A fitted model's guesses for possibly hypothetical materials (not simulated directly):

crystal & space group & functional & estimated E$_g$^dir [eV] \\
\hline
InMnNiF6 & F-43m & ML-r2SCAN+U & 2.46 \\